# Properties predicted by machine learning for real and hypothetical materials (not simulated directly)

monoclinic Sm3Sc6C3S5 (P21/m, #11) was studied in ML-DFT (PBEsol), where its shear modulus equals 71 GPa.